Estimates, from a fitted model

For each compound: ML-estimated fundamental band gap [electron-volts]; ML-estimated bulk modulus [GPa]
Hg4GeS6 1.8 40.5
KGeGaS4 3.3 22.4
CuCsI3 1.5 13.1
SrZn0.9Ba0.1SO 3.5 70
Tb4Ca2CsP3O16 6.5 108
orthorhombic Ba1.9Eu0.1YInS5 (Cmc2_1, no. 36) 2.8 52
SrTm3Co3TeO12 2.5 163
WMg2BaN4 2.8 98
ZnAg2Sb2MoS8 1.6 32.1
Fe4NiCaO8 1.8 162
In8S1.6Te13.4 1.0 24.4
GaS3Tm 2.9 55
tetragonal ordered AlSb0.5As0.5 (I-42d, no. 122) 1.7 67
Ga3K3Si7S20 3.7 26.7
Si0.99Ir0.01O2 6.1 38.6
BTi2O5 0.9 172
Na0.48K0.52Ag2PS4 2.9 43.6
SnCuLa3Se7 1.8 53
HfS1.7Se0.3 1.7 39.4
monoclinic KPS2 (P2_1/c, no. 14) 2.7 14.8
Mn0.17Al0.83N 4.5 187
Eu2HoTaS6 1.2 67
Ca0.74Fe0.26O2 1.8 90
orthorhombic ZnH4N2O2 (Immm, no. 71) 4.6 22.9